Output of a DFT surrogate for real and hypothetical materials (not calculations):

monolayer SnSe₂/Al (111) interface / ML-r²SCAN+rVV10 with HSE06 band edges (remark: this method failed a lab check) / electron barrier 0.43 eV
HCaV₃O₉ (space group P1̄, no. 2) / ML-r²SCAN+rVV10 / shear modulus 26.9 GPa
SrSiO3 (space group R-3), (0001) surface / ML-DFT-r2SCAN / surface energy 0.62 J/m²
Si₃₇Ga₁₁Ag₈S₄₄ glass / ML-DFT-r2SCAN (remark: a learned potential made the glass) / static dielectric constant 12.0